## WC-type MoP(10-10) contact on tetragonal InGaAs₂(100) [zincblende (110)]
ML-r2SCAN+rVV10 with HSE06 band edges results
remark: this method failed a lab check
n-SBH: -0.11 eV

## tetragonal Ir₃Si(101) contact on tetragonal Bi₂O₂Se(112)
ML-r2SCAN+rVV10 with HSE06 band edges results
remark: this method failed a lab check
n-SBH: -0.32 eV

## cubic TiN(100) contact on trigonal BaMg₂P₂(0001)
ML-r2SCAN+rVV10 with HSE06 band edges results
remark: this method failed a lab check
n-SBH: 0.22 eV

## Pm-3m Pd3Sn(111) on P63/mmc MoS2(0001)
ML-r2SCAN+rVV10 with HSE06 band edges results
remark: this method failed a lab check
n-SBH: 0.52 eV

## Pmmn RuB2(001) on R3m RbIO3(11-20)
ML-r2SCAN+rVV10 with HSE06 band edges results
remark: this method failed a lab check
n-SBH: 1.05 eV

## orthorhombic CrB(021) contact on monoclinic CaGa₄O₇(100)
ML-r2SCAN+rVV10 with HSE06 band edges results
remark: this method failed a lab check
n-SBH: 1.00 eV

## orthorhombic TiSi(001) contact on cubic AgBr(100)
ML-r2SCAN+rVV10 with HSE06 band edges results
remark: this method failed a lab check
n-SBH: 0.55 eV

## orthorhombic VB(010) contact on orthorhombic AlGaN₂(110) [wurtzite (10-10)], fit 2
ML-r2SCAN+rVV10 with HSE06 band edges results
remark: this method failed a lab check
n-SBH: 1.61 eV